Estimated by a model fitted to DFT

## rhombohedral La2GeI2(0001) with a tetragonal IrO2(110) overlayer
surrogate r²SCAN+rVV10 results
remark: this method failed a lab check: work of separation
work of separation: 0.44 J/m²

## cubic Rh(111) with a hexagonal Nb2AlC(0001) overlayer
surrogate r²SCAN+rVV10 results
work of separation: 6.08 J/m²

## cubic Li2Te(110) with a tetragonal NbTe4(100) overlayer
surrogate r²SCAN+rVV10 results
remark: this method failed a lab check: work of separation
work of separation: 0.4 J/m²

## cubic GaP(110) with a cubic Fe(111) overlayer
surrogate r²SCAN+rVV10 results
remark: this method failed a lab check: work of separation
work of separation: 2.73 J/m²

## cubic Na2Te(110) with a cubic Pt(110) overlayer
surrogate r²SCAN+rVV10 results
remark: this method failed a lab check: work of separation
work of separation: 1.74 J/m²

## cubic Na2Se(111) with a rhombohedral SmSI(0001) overlayer
surrogate r²SCAN+rVV10 results
work of separation: 0.29 J/m²

## rhombohedral MgCN2(01-12) with a cubic Co2MnSi(110) overlayer
surrogate r²SCAN+rVV10 results
remark: this method failed a lab check: work of separation
work of separation: 0.56 J/m²

## trigonal Ge3N4(10-10) with a cubic InP(110) overlayer
surrogate r²SCAN+rVV10 results
work of separation: 1.65 J/m²

## P-3m1 Ta2C(10-10) on P212121 GeF2(101)
surrogate r²SCAN+rVV10 results
remark: this method failed a lab check: work of separation
work of separation: 3.02 J/m²

## cubic Au(111) with a hexagonal Hf2S(0001) overlayer
surrogate r²SCAN+rVV10 results
work of separation: 3.93 J/m²

## orthorhombic BaPd(111) with a tetragonal CoSn2(101) overlayer
surrogate r²SCAN+rVV10 results
work of separation: 1.48 J/m²

## tetragonal ZnSnSb2(110) with a cubic AgI(110) overlayer
surrogate r²SCAN+rVV10 results
work of separation: 0.69 J/m²